Machine-learning estimates for possibly hypothetical materials.

ML-HSE06 + SOC run on InAsP (P content 43.75%)/GaAsSb (Sb content 93.75%) heterojunction on a (001) AlAs substrate (remark: this method failed a lab check) finished: hole barrier from InAs0.5625P0.4375 into GaAs0.0625Sb0.9375 = -0.95 eV
ML-HSE06 + SOC run on InGaAs (In content 50%)/InAlAs (In content 62.5%) heterojunction on a (110) InAs substrate (remark: this method failed a lab check) finished: hole barrier from In0.5Ga0.5As into In0.625Al0.375As = 0.22 eV
ML-HSE06 + SOC run on In0.3125Ga0.6875As0.375Sb0.625/Al0.0625Ga0.9375Sb on InP(001) (remark: this method failed a lab check) finished: hole barrier from In0.3125Ga0.6875As0.375Sb0.625 into Al0.0625Ga0.9375Sb = -0.18 eV
ML-HSE06 + SOC run on zinc selenide/CdMgTe (Cd content 75%) heterojunction on a (001) ZnTe substrate (remark: this method failed a lab check) finished: hole barrier from ZnSe into Cd0.75Mg0.25Te = -0.59 eV
ML-HSE06 + SOC run on In0.4375Al0.375Ga0.1875As/germanium heterojunction on a (001) Si substrate (remark: this method failed a lab check) finished: hole barrier from In0.4375Al0.375Ga0.1875As into Ge = -0.65 eV
ML-HSE06 + SOC run on In0.5Ga0.5As0.9375Sb0.0625/InAlP (In content 56.25%) heterojunction on a (001) In0.3125Ga0.6875As substrate (remark: this method failed a lab check) finished: hole barrier from In0.5Ga0.5As0.9375Sb0.0625 into In0.5625Al0.4375P = 0.80 eV
ML-HSE06 + SOC run on aluminum arsenide/AlAsP (P content 12.5%) heterojunction on a (001) InP substrate (remark: this method failed a lab check) finished: hole barrier from AlAs into AlAs0.875P0.125 = 0.02 eV
ML-HSE06 + SOC run on InGaP (In content 68.75%)/Hg0.1875Zn0.4375Mg0.375S0.0625Se0.5Te0.4375 heterojunction on a (001) In0.625Al0.375As substrate (remark: this method failed a lab check) finished: hole barrier from In0.6875Ga0.3125P into Hg0.1875Zn0.4375Mg0.375S0.0625Se0.5Te0.4375 = 0.14 eV
ML-HSE06 + SOC run on CdSTe (Te content 18.75%)/InGaP (In content 50%) heterojunction on a (001) InP substrate (remark: this method failed a lab check) finished: hole barrier from CdS0.8125Te0.1875 into In0.5Ga0.5P = -0.46 eV
ML-HSE06 + SOC run on InAlAs (In content 43.75%)/aluminum antimonide heterojunction on a (001) InAs substrate (remark: this method failed a lab check) finished: hole barrier from In0.4375Al0.5625As into AlSb = -0.38 eV
ML-HSE06 + SOC run on indium phosphide/Al0.5Ga0.5As0.125Sb0.875 heterojunction on a (001) InP substrate (remark: this method failed a lab check) finished: hole barrier from InP into Al0.5Ga0.5As0.125Sb0.875 = -1.00 eV
ML-HSE06 + SOC run on GaAs0.4375Sb0.5625/AlAs0.5625Sb0.4375 on GaAs0.5625P0.4375(001) (remark: this method failed a lab check) finished: hole barrier from GaAs0.4375Sb0.5625 into AlAs0.5625Sb0.4375 = 0.61 eV
ML-HSE06 + SOC run on InGaAs (In content 25%)/InAsSb (Sb content 12.5%) heterojunction on a (001) GaSb substrate (remark: this method failed a lab check) finished: hole barrier from In0.25Ga0.75As into InAs0.875Sb0.125 = 0.11 eV
ML-HSE06 + SOC run on Al0.1875Ga0.8125As/Si0.375Ge0.625 on GaAs0.6875P0.3125(001) (remark: this method failed a lab check) finished: hole barrier from Al0.1875Ga0.8125As into Si0.375Ge0.625 = -0.33 eV
ML-HSE06 + SOC run on In0.125Al0.5625Ga0.3125N/AlGaN (Al content 87.5%) heterojunction on a (0001) ZnO substrate (remark: this method failed a lab check) finished: hole barrier from In0.125Al0.5625Ga0.3125N into Al0.875Ga0.125N = 0.15 eV
ML-HSE06 + SOC run on indium arsenide/Al0.375Ga0.625As0.625Sb0.375 heterojunction on a (001) InP substrate (remark: this method failed a lab check) finished: hole barrier from InAs into Al0.375Ga0.625As0.625Sb0.375 = -0.04 eV